Estimates for ideal, clean interfaces

With estimated r2SCAN+rVV10, we obtain for diplatinum silicide (100) (I4/mmm) on top of germanium dioxide (110) (P4_2/mnm) (remark: this method failed a lab check: work of separation) a work per unit area to separate the interface into two free surfaces of 1.04 J/m^2. Calculations on PrCd(110) (Pm-3m) on top of LaRh2(111) (Fd-3m) with estimated r2SCAN+rVV10 yield a work per unit area to separate the interface into two free surfaces of 2.44 J/m^2. Calculations on P63/mmc Tc(0001) on Pm-3m LuPd(110) with estimated r2SCAN+rVV10 yield a work per unit area to separate the interface into two free surfaces of 3.71 J/m^2. Calculations on molybdenum dioxide (101) (P4_2/mnm) on top of La4Ti3O12(0001) (R-3) with estimated r2SCAN+rVV10 (remark: this method failed a lab check: work of separation) yield a work per unit area to separate the interface into two free surfaces of 1.3 J/m^2. Calculations on silver(100) (Fm-3m) on top of lead sulfide (100) (Fm-3m) with estimated r2SCAN+rVV10 (remark: this method failed a lab check: work of separation) yield a work per unit area to separate the interface into two free surfaces of 0.96 J/m^2. With estimated r2SCAN+rVV10, we obtain for Fm-3m Cu(111) on Pm-3m LaAlO3(110) (remark: this method failed a lab check: work of separation) a work per unit area to separate the interface into two free surfaces of 1.12 J/m^2. Calculations on Ti(0001) on Nb-ended NbB2(0001) (aluminium diboride structure) with estimated r2SCAN+rVV10 (remark: this method has passed no lab check, and failed one on pairs that react) yield a reversible work per unit area to separate the interface into two free surfaces of 4.87 J/m^2. With estimated r2SCAN+rVV10, we obtain for niobium gallium carbide (10-10) (P6_3/mmc) on top of zinc sulfide (110) (F-43m) (remark: this method failed a lab check: work of separation) a work per unit area to separate the interface into two free surfaces of 0.77 J/m^2. With estimated r2SCAN+rVV10, we obtain for TiRu(111) (Pm-3m) on top of palladium(110) (Fm-3m) a work per unit area to separate the interface into two free surfaces of 5.23 J/m^2. With estimated r2SCAN+rVV10, we obtain for Fm-3m Rh(111) on Pm-3m NiAl(110) a work per unit area to separate the interface into two free surfaces of 4.76 J/m^2. With estimated r2SCAN+rVV10, we obtain for ruthenium aluminide (100) (Pm-3m) on top of PaAs2(001) (P4/nmm) a work per unit area to separate the interface into two free surfaces of 4.28 J/m^2. With estimated r2SCAN+rVV10, we obtain for YGe(001) (Cmcm) on top of zirconium monosilicide (010) (Cmcm) a work per unit area to separate the interface into two free surfaces of 1.91 J/m^2.